Within ML-r²SCAN, a (0001)-oriented surface of Na₂PdTeO₆ (space group P3̄1c) is found to have an ionisation energy of 4.81 eV. Within ML-r2SCAN+rVV10, Ni(001) on Mo-ended SrMoO3(001) (cubic perovskite structure) (remark: this method failed a lab check) is found to have an ideal work of separation (W_sep) of 2.63 J m-2. Mo (110)/AlN (112̄0) (wurtzite type) was studied in ML-r2SCAN+rVV10 with HSE06 band edges, where its electron Schottky barrier equals 2.68 eV. the junction between Ge and In₀.₄₃₇₅Al₀.₄₃₇₅Ga₀.₁₂₅As₀.₀₆₂₅P₀.₉₃₇₅, strained to GaAs (001) was studied in ML-HSE06+SOC (remark: this method failed a lab check), where its valence band discontinuity ΔEv (positive if higher in Ge) equals 1.24 eV. Oxygen vacancy (Va_O) diffusion in Rb₂Bi₂(SeO₃)₃F₂ (space group Cm) (ion charge: 1, path: the easiest) was studied in ML-r2SCAN on a learned potential's paths, where its activation barrier for hopping equals 0.45 eV. Within ML-r2SCAN with hybrid band edges, a-ZrO₀.₄₄N₁.₀₄ on a GaN substrate (remark: a learned potential made the glass; this method failed a lab check) is found to have a conduction band discontinuity ΔEc (positive if higher in Zr₁O₀.₄₄N₁.₀₄) of 0.11 eV. Within ML-r²SCAN, the (001) surface of La3TiTe2PdSe (space group I4mm) is found to have a work function of 3.06 eV. Within ML-r2SCAN on a learned potential's paths, oxygen vacancy (Va_O) diffusion in LaY₂MgO (space group P4/mmm) (path: the easiest) is found to have an activation barrier for hopping of 2.39 eV. Within ML-HSE06, Fr₂YCuBr₆ (space group Fm3̄m) is found to have an estimated band-gap energy of 4.03 eV. MnSn₃S₄ (space group Pm3̄m) was studied in ML-r2SCAN+rVV10, where its estimated band-gap energy equals 0.00 eV. Ga4CaTe7 (space group Pc) was studied in ML-r²SCAN, where its effective mass of a hole (m*h) equals 0.97 m_0. Re(0001) on Ta2O5(110) (B-type pentoxide structure) was studied in ML-r2SCAN+rVV10 with HSE06 band edges, where its electron Schottky barrier equals 1.57 eV. Ta3B4 on Si(110), with segregated S was studied in ML-r2SCAN with HSE06 band edges (remark: this method failed a lab check), where its electron Schottky barrier equals 0.36 eV. Ca (111)/ZnTiO₃ (0001) (ilmenite type) was studied in ML-r2SCAN+rVV10 (remark: this method failed a lab check), where its ideal work of separation (W_sep) equals 2.49 J m-2. NiPt2GeSb2 (space group P63/mmc) was studied in ML-r²SCAN, where its elastic shear modulus equals 41.6 GPa. MgGa₂Te₂S₂ (space group C2) was studied in ML-r2SCAN and r2SCAN+rVV10, where its static dielectric constant equals 9.3. Li₂Mg₂W₂O₉ (space group P3c1) was studied in ML-r2SCAN+U, where its elastic shear modulus equals 63 GPa. Within ML-r²SCAN, YBi₂₂CuAl₈O₄₈ (space group Pm) is found to have a compression modulus of 72 GPa. Within ML-r2SCAN+U, Cu2FeWO6 (space group C2/c) is found to have an effective mass of a hole (m*h) of 11.6 m_0. RhSi on F-terminated diamond(001) was studied in ML-r²SCAN, where its interface energy per unit area equals -2.44 J m-2. Within ML-r2SCAN+rVV10, cubic Rh (111) deposited on trigonal La₂O₂S (0001) (remark: this method failed a lab check) is found to have a separation work of 1.47 J m-2. CaPd3Ru4O12 (space group Im-3) was studied in ML-PBEsol, where its estimated band-gap energy equals 0.00 eV. Within ML-r2SCAN with HSE06 band edges, a zinc antisite on the calcium site in CaZnSi₂O₆ (space group C2/c) (growth conditions giving the lowest defect formation energy) (remark: further charges may be stable) is found to have a defect formation enthalpy with the Fermi energy at midgap of 0.49 eV. Within ML-r2SCAN+rVV10, Pt₂AsVSe₆ (space group P2₁/m) is found to have a ΔEf of -0.47 eV per atom.